ML estimates for known or invented materials

[ML-r²SCAN+rVV10] ZrCe3K3S8 (10-14) in R-3m: surface energy = 0.52 J/m2